{"formula": "Cd2OPb2Sc2", "sg": "I4/mmm, #139", "xc": "ML-r2SCAN", "predicted band gap [eV]": 0.00}
{"formula": "Cs2GaH5", "sg": "P3m1, #156", "xc": "ML-r2SCAN", "predicted band gap [eV]": 3.95}
{"formula": "F5GaMg", "sg": "Immm, #71", "xc": "ML-r2SCAN", "electron effective mass [m_e]": 0.56}
{"formula": "Ca2La2Mg", "sg": "P-1, #2", "xc": "ML-r2SCAN", "Drude plasma energy ħΩ_p [eV]": 1.75}
{"formula": "Cl in hcp Co at 800 K", "xc": "ML-r2SCAN", "ΔG_seg (bulk → GB) [eV]": -1.09}
{"formula": "Sr(111)/V-terminated SrVO3(001) (cubic perovskite structure)", "xc": "ML-r²SCAN+rVV10", "remark": "this method failed a lab check", "work of separation (WoS) [J/m²]": 2.63}
{"formula": "amorphous SiO2–HfO2 dielectric stack whose tellurium oxide interlayer contains 3.6×10¹⁴ cations per square centimetre", "xc": "ML-r2SCAN", "remark": "a learned potential made the glass; this method failed a lab check; the HfO2 is largely crystalline", "Vt shift [V]": -0.913}
{"formula": "CaCuGe2Pd", "sg": "I-4m2, #119", "xc": "ML-r2SCAN", "bulk modulus K [GPa]": 92}